crystal	space group	system	method	monoisotopic lattice thermal conductivity [W/(m·K)]
SrGa$_3$Al$_9$O$_{19}$	P6$_3$/mmc	T = 300 K	ML-r²SCAN	6